Machine-learning estimates, not calculations

With ML-estimated HSE06, we obtain for In on Hf's site next to a vacancy of Hf in monoclinic HfO2 (P21/c) a binding energy (positive if they attract) (between neutral defects) of 0.8 eV.
With ML-HSE06, we obtain for the tungsten-carbon pair (W_{Ti}–C_{O}) in rutile titanium dioxide (P4₂/mnm) a binding energy (positive if they attract) (C_O(+3) + W_Ti(+1) → C_O–W_Ti(+4)) of 0.57 eV.